Surrogate-model predictions

## W(110) on BaO-ended BaZrO3(001) (cubic perovskite structure)
surrogate r²SCAN+rVV10 results
remark: this method failed a lab check: a work of adhesion's change between two substrates
work of separation W$_{sep}$: 1.04 J/m2

## cubic MgAg(111)/rhombohedral RbSmO$_{2}$(0001) interface
surrogate r²SCAN+rVV10 results
remark: this method failed a lab check: work of separation
work of separation W$_{sep}$: 0.36 J/m2

## cubic ScPdSb(100)/cubic PbSe(100) interface
surrogate r²SCAN+rVV10 results
work of separation W$_{sep}$: 1.42 J/m2

## body-centered cubic Ta(110)/tetragonal Ca$_{4}$As$_{2}$O(001) interface
surrogate r²SCAN+rVV10 results
remark: this method failed a lab check: work of separation
work of separation W$_{sep}$: 1.42 J/m2

## tetragonal Mo$_{5}$Si$_{3}$(101)/orthorhombic Pd$_{7}$Se$_{4}$(010) interface
surrogate r²SCAN+rVV10 results
work of separation W$_{sep}$: 3.53 J/m2

## cubic V$_{3}$Ge(110)/Cu3Au-type NbIr$_{3}$(111) interface
surrogate r²SCAN+rVV10 results
work of separation W$_{sep}$: 5.2 J/m2

## cubic Ir(111)/cubic SrHg(111) interface
surrogate r²SCAN+rVV10 results
work of separation W$_{sep}$: 2.71 J/m2

## P63/mmc Ta2AlC(0001) on P-3m1 SnS2(0001)
surrogate r²SCAN+rVV10 results
remark: this method failed a lab check: work of separation
work of separation W$_{sep}$: 4.11 J/m2

## cubic CsPbF$_{3}$(110)/trigonal CaIr$_{2}$P$_{2}$(10$\bar{1}$0) interface
surrogate r²SCAN+rVV10 results
work of separation W$_{sep}$: 0.95 J/m2

## hexagonal NiAs(10$\bar{1}$0)/cubic Ir(111) interface
surrogate r²SCAN+rVV10 results
work of separation W$_{sep}$: 2.88 J/m2

## cubic PdCu$_{3}$(100)/orthorhombic Sn$_{2}$S$_{3}$(001) interface
surrogate r²SCAN+rVV10 results
remark: this method failed a lab check: work of separation
work of separation W$_{sep}$: 1.55 J/m2

## B3 AlSb(110)/TiO$_{2}$(110) (P4$_{2}$/mnm) interface
surrogate r²SCAN+rVV10 results
work of separation W$_{sep}$: 0.57 J/m2